A fitted model's guesses for possibly hypothetical materials (not first-principles results)

At the ML-r2SCAN+rVV10 with HSE06 band edges level, Pm at the W position (Pm_W) in trigonal ordered WSe0.5S1.5 in P3m1, #156 (remark: further charges may be stable; 4f levels left out) shows a (0/-) charge transition level above the VBM of 0.15 eV.
According to ML-r²SCAN, rhombohedral CuZnSe2 in R3m, #160 has a predicted energy gap of 0.00 eV.
At the ML-r2SCAN with HSE06 band edges level, a vacant O site (Va_O) in trigonal GeCa2O3 in P-3m1, #164 (remark: further charges may be stable) shows a (+/0) charge transition level above the VBM of 1.55 eV.
At the ML-r²SCAN level, monoclinic YGe3N5 in C2, #5 shows an electron effective mass m* of 0.33 m0.
At the ML-r2SCAN+U level, trigonal AsHfSbO6 in P-31c, #163 (temperature: 300 K) shows a k_L (no isotope scattering) of 3.15 W/(m K).
According to ML-r2SCAN+rVV10, the (021) orthorhombic Y3AlS6 surface in Cmc2_1, #36 has a specific surface energy of 0.80 J m-2.
According to ML-r2SCAN and r2SCAN+rVV10, monoclinic Y3PTe3 in P2_1/c, #14 has an ion-clamped dielectric constant of 9.7.
At the ML-r²SCAN level, cubic ScAg in Pm-3m, #221 shows a ρ(300 K) of 18.8 uOhm cm.
According to an ML model of the study of adsorption in HSE06 (starting from r2SCAN+rVV10's structures), the (103) tetragonal KAg2VO4 surface in I-42m, #121 has an E_ads of CO (HSE06) of -0.75 eV.
According to ML-r²SCAN, the (02-21) rhombohedral ordered Ba0.5Sr0.5PbSe2 surface in R3, #146 has an ionization energy of 4.52 eV.
According to ML-r2SCAN+U, monoclinic Mg2Ni3O8 in C2/m, #12 has an electron effective mass m* of 1.79 m0.
At the ML-r2SCAN+rVV10 with HSE06 band edges level, Cu3VSe4(100) (P-43m) with a Nb(110) (Im-3m) overlayer (remark: this method failed a lab check) shows a barrier height Φ_Bn of 0.67 eV.